Estimates, from a fitted model

# ML-estimated enthalpy of formation [eV/atom]; ML-estimated characteristic Debye temperature [K]; ML-estimated modulus of compression [GPa]; ML-estimated thermal conductivity [W/(m K)]; ML-estimated average atomic volume [Å³]
GdNiCl5 -1.89 220 31 1.36 23.5
TiSb2O7 -2.04 530 140 6.2 11.96
Tb2Co6B5C4 -0.39 540 200 20.7 10.05
monoclinic K4Fe2O5 (#15) -1.74 320 48 2.58 17.20
Dy2Zr2O7 -3.83 520 170 1.94 13.15
cubic TaSiIr2 (#225) -0.67 270 280 11.7 14.44
ordered Ga0.25In0.75 -0.04 130 44 60 24.4
Mg3O6Te -2.47 610 150 5.7 10.71
Cr2Si -0.28 680 170 9.5 12.05
RuSn3 -0.18 250 100 6.8 21.5
Sc11GeSe5S -1.42 340 80 1.78 20.5
V2Fe2O7 -2.10 490 140 4.74 11.48
ZrSb -0.90 300 100 10.4 23.9
K9Cu2O7 -1.33 290 38 2.24 19.23
PrPbO3 -2.43 310 120 1.53 15.45
BaLiBF6 -3.60 330 44 2.28 12.83
Na2ZrO3 -2.88 530 80 4.18 12.64
CoMoF6 -2.54 310 18 2.87 13.35
Rb5Pd2F9 -2.47 220 29 1.32 19.93
Ta3.38Sb0.62 -0.13 260 180 9.0 18.50
La3ONSe2 -2.58 250 68 2.06 23.4
scandium bromide -1.99 170 15 1.70 30.5
Zn2N 0.02 360 110 17.8 12.54
NaPt -0.26 240 80 70 18.13